All values below are estimates from a machine-learned model of what the named method would give, not calculations or measurements. Some random noise has been added.

In the estimated r2SCAN+rVV10 description of an interface holding 6.1 atoms of H per square nanometre between Cr (110) and ZrO2 (111) (baddeleyite type) (remark: this method failed a lab check: a work of adhesion's change between two substrates), the relaxed separation work is 1.5 J m⁻².
The estimated r2SCAN+rVV10 value of the relaxed work of separation for Pt (001) on zircon-structured HfSiO4 (100) with 12.8 atoms/nm² of B between them (remark: this method failed a lab check: a work of adhesion's change between two substrates) is about 1.4 J m⁻².
Note that the estimated r²SCAN relaxed separation work for the interface between Ag (111) and K2NiF4-structured Sr2TiO4 (001) containing 1.0e15 atoms/cm² of N (remark: not checked against measurements) is 0.1 J m⁻².
Entry for W (110)/orthorhombic perovskite-structured CaZrO3 (001) with a sheet density of 8.7e14 O atoms per cm² between film and substrate (remark: this method failed a lab check: a work of adhesion's change between two substrates): estimated r2SCAN+rVV10 relaxed separation work (lower of the values for leaving the impurity on the film or on the substrate) = 2.0 J m⁻².
The relaxed work of separation that estimated r²SCAN assigns to Ag (111) deposited over 1.4e15 O atoms per square centimetre on rock salt-structured SrO (001) (remark: not checked against measurements) is 0.99 J m⁻².
Density functional theory with estimated r²SCAN puts the work of separation for an interface holding S at 2/3 monolayer coverage between Rh (001) and HfO2 (100) (polar orthorhombic hafnia type) (remark: not checked against measurements) at 0.1 J m⁻².
If estimated r²SCAN is used for Sn (100) in contact with Si-terminated 312 MAX-structured Ti3SiC2 (0001) across an interface containing F at 6.2 atoms per nm² (remark: not checked against measurements), the resulting work of adhesion (energy per area to part the interface into relaxed surfaces, leaving the impurity where the energy is lower) is 0.6 J m⁻².
Note that the estimated r²SCAN relaxed film-substrate work of separation for Pd (111) on wurtzite-structured ZnO (11-20) with C impurities at 1.3e15 cm⁻² trapped beneath the film (remark: not checked against measurements) is 0.5 J m⁻².
For an overlayer of Au (111) on rock salt-structured NbC (110) with a sheet density of 5.0e14 S atoms per cm² at the buried interface (remark: not checked against measurements), the estimated r²SCAN work of separation is 0.4 J m⁻².
Using estimated r²SCAN, we find that the relaxed separation energy per unit area for the Li (110)-on-anti-CdI2-structured Ta2C (0001) interface carrying 3.7 atoms of Cl per square nanometre (remark: not checked against measurements) is 1.6 J m⁻².
For reference, the estimated r2SCAN+rVV10 work of adhesion (energy per area to part the interface into relaxed surfaces, leaving the impurity where the energy is lower) for K (110) deposited over Cl at 1.17 monolayer coverage on MnP-structured PtSi (210) (remark: this method has passed no lab check, and failed one on pairs that react) is 1.6 J m⁻².
The estimated r2SCAN+rVV10 number for the work of separation of Rh (001) on spinel-structured ZnGa2O4 (001) with an amount of Si equivalent to 0.90 ML between them (remark: this method failed a lab check: a work of adhesion's change between two substrates) is about 1.5 J m⁻².
Method: estimated r2SCAN+rVV10; property: work of separation; structure: In (101) deposited over Al at an areal density of 8.1 nm^-2 on MnP-structured NiSi (011) (remark: this method has passed no lab check, and failed one on pairs that react); value: 1.5 J m⁻².
The estimated r2SCAN+rVV10 prediction for the work of separation after relaxation of the TiAl (101)/ZrO2-terminated cubic perovskite-structured BaZrO3 (001) junction incorporating 13.1 atoms/nm² of Cr (remark: this method failed a lab check: a work of adhesion's change between two substrates) is 2.06 J m⁻².
Checked the estimated r2SCAN+rVV10 work of separation for Ir (111) in contact with rutile-structured RuO2 (101) across an interface containing an amount of Cl equivalent to 0.33 ML (remark: this method has passed no lab check, and failed one on pairs that react) and got about 0.75 J m⁻².
In estimated r²SCAN, the interfacial work of separation (both surfaces relaxed, impurity retained by the one that binds it more strongly) associated with Pd (001) bonded to M′-fergusonite-structured YTaO4 (010) with a sheet density of 4.7e14 B atoms per cm² in between (remark: not checked against measurements) is 0.5 J m⁻².
